In place of calculations or measurements, all entries below give a machine-learned model's estimate of what the named method would yield. Some random noise has been added.

For reference, the ML-estimated HSE06 neutral-pair binding energy for a defect pair in Ge with one Bi atom in place of a host Ge atom next to Au on the Ge sublattice is 1.3 eV.
Within ML-estimated HSE06, the binding energy for substitutional W on the Si site next to a single Ca atom replacing Ge in SiGe, ordered as zinc blende (the real alloy is random) (remark: all defects neutral) comes to 2.1 eV.
System: the first-neighbour pair formed by Hf at a site normally held by Ge and the Fe_i defect in germanium (remark: all defects neutral); functional: ML-estimated HSE06; defect-defect binding energy: 0.8 eV.
Evaluating the total neutral-cluster binding energy for a vacancy with two Ga and one Mg on neighbouring lattice sites in germanium with ML-estimated HSE06 gives 2.3 eV.
When the defect in Si (Fd-3m) made by adding Pd at an interstitial site to the N4V cluster is treated with ML-estimated HSE06, the interstitial binding energy (relative to the existing neutral cluster and a distant neutral interstitial, positive if bound) is 0.35 eV.
The ML-estimated HSE06 result for the total cluster binding energy of a complex of one vacancy and two B on adjoining lattice sites in Ge (Fd-3m) (remark: all defects neutral) is 0.3 eV.
